| crystal | space group | case | theory | remark | result |
|---|---|---|---|---|---|
| monoclinic Ta2O5(111)/trigonal HfSe2(0001) heterojunction | - | - | ML-r2SCAN+rVV10 with HSE06 band edges | - | hole barrier from Ta2O5 into HfSe2 -2.08 eV |
| amorphous Y52Si48 oxide | - | - | an ML model of a learned potential | - | ρ 3.93 g/cm3 |
| orthorhombic PbCl2(001) deposited on tetragonal Zr3GeO8(103) | - | - | ML-r2SCAN+rVV10 | this method failed a lab check | work of separation 0.97 J m⁻² |
| BF6P | Pna2_1 | - | ML-r²SCAN | - | ion-clamped dielectric constant (r²SCAN) 1.93 |
| Fddd TiGe2(111) on F-43m AlSb(111)B | - | - | ML-r2SCAN+rVV10 with HSE06 band edges | this method failed a lab check | Schottky barrier to the conduction band 1.15 eV |
| WBiGaZn4Lu4O16 | C2/c | - | ML-HSE | - | predicted E_g 3.31 eV |
| Au2PtF8 | P2_1/c | - | ML-r²SCAN | - | predicted E_g 1.05 eV |
| Fr8SF6 | R-3 | - | ML-r²SCAN | - | effective mass of holes 9.3 m_e |
| Sr4La2Ag2Cl16F | Immm | - | ML-r²SCAN | - | E_form -2.45 eV/atom |
| InCa3 | P6_3/m | - | ML-r²SCAN | - | predicted E_g 0.00 eV |
| β-Ga2O3(100)/Pt2Si interface | - | - | ML-r2SCAN with HSE06 band edges | this method failed a lab check | Schottky barrier to the conduction band 0.61 eV |
| Mo4ThK4O16(001) slab | I4_1/a | from the bulk band edges | ML-r²SCAN | - | ionization potential 7.58 eV |
| Na2TeO3 | P-1 | - | ML-r2SCAN+D4 | - | predicted E_g 3.64 eV |
| Ti7Sc2O15 | C2/m | neutral O vacancy, at the O-rich extreme | ML-r²SCAN | - | formation energy 6.03 eV |
| In3FeO6 | P2_1/c | substitutional Pb on the Fe site | ML-r2SCAN with HSE06 band edges | further charges may be stable | acceptor level (0/−) above E_v 2.22 eV |
| melt-quenched amorphous Ta2O5–Bi2O3–Nb2O5 (44 mol% Ta2O5, 39 mol% Bi2O3, 17 mol% Nb2O5) | - | - | ML-r2SCAN+rVV10 | a learned potential made the glass | modulus of elasticity 68 GPa |
| GaP(001)/LaOs2 interface | - | - | ML-r2SCAN with HSE06 band edges | this method failed a lab check | Schottky barrier to the conduction band 0.98 eV |
| melt-quenched amorphous HfO2–SiO2–TiO2–Sc2O3 (43.6 mol% HfO2, 28.7 mol% SiO2, 21.3 mol% TiO2, 6.4 mol% Sc2O3) | - | - | ML-r2SCAN with HSE06's shift | a learned potential made the glass; this method failed a lab check | predicted optical band gap (Tauc) 4.45 eV |
| amorphous Al50Si50 oxynitride with 62% N | - | - | ML-r2SCAN+rVV10 | a learned potential made the glass | modulus of elasticity 201 GPa |
| amorphous Al2O3 with a Cd3Sc overlayer | - | - | ML-r²SCAN | a learned potential made the glass; this method failed a lab check | effective work function (EWF) 3.60 eV |
| Mn | I-43m | isolated Y impurity | ML-r²SCAN | - | solution energy relative to the elemental solute 0.54 eV |
| Y2Ge2O7 | Fd-3m | substitutional Er on the Y site | an ML model of the study of a defect (r2SCAN, against HSE06's band edges) | further charges may be stable | mid-gap defect formation energy in the most favourable chemical-potential limit -0.06 eV |
| Bi2Rb2Te3H2 | C2/m | - | ML-r2SCAN+rVV10 | - | electron band mass 0.245 m_e |
| CaCs2Se2 | R-3m | - | ML-rev-vdW-DF2 | - | E_form -1.47 eV/atom |